Approximate values from a learned model for materials that may not exist (not simulated directly)

Zr<sub>3</sub>Rh<sub>2</sub>In (No. 123) was studied in ML-r2SCAN, where its N(E<sub>F</sub>) equals 0.75 per eV per atom.
Within ML-r2SCAN, Ni<sub>2</sub>Rh<sub>2</sub>GeIn (No. 26) is found to have a N(E<sub>F</sub>) of 0.625 per eV per atom.
Within ML-r2SCAN, LaCaHf<sub>2</sub> (No. 38) is found to have a N(E<sub>F</sub>) of 0.92 per eV per atom.
Within ML-r2SCAN+rVV10, La<sub>7</sub>AsCl<sub>12</sub> (No. 148) is found to have a N(E<sub>F</sub>) of 0.296 per eV per atom.
CTaPdPt (No. 1) was studied in ML-r2SCAN, where its N(E<sub>F</sub>) equals 0.406 per eV per atom.
Within ML-r2SCAN, Mg<sub>6</sub>AgZn<sub>5</sub> (No. 65) is found to have a N(E<sub>F</sub>) of 0.286 per eV per atom.
Sc3TiRh12 (P4/mmm) was studied in ML-r2SCAN, where its N(E<sub>F</sub>) equals 0.96 per eV per atom.
Hf<sub>8</sub>Zr<sub>3</sub>AlCu<sub>12</sub> (No. 166) was studied in ML-r2SCAN, where its N(E<sub>F</sub>) equals 0.598 per eV per atom.